Approximate values from a learned model for materials that may not exist (not first-principles results).

When SnTm3Nd3RaS11 [Pm, monoclinic] is calculated with ML-optB86b-vdW (remark: 4f levels left out), the estimated electronic band gap is 0.88 eV.
When Cu6Sn3TeP18Se2 [Cmc21] is calculated with ML-DFT-r2SCAN, the estimated electronic band gap is 0.60 eV.
When Zn3Fe2SiS8 [P-4] is calculated with ML-r2SCAN+rVV10, the estimated electronic band gap is 0.94 eV.
When Pd2BaGe2 [P4/nmm, tetragonal] is calculated with ML-DFT-r2SCAN, the estimated electronic band gap is 0.00 eV.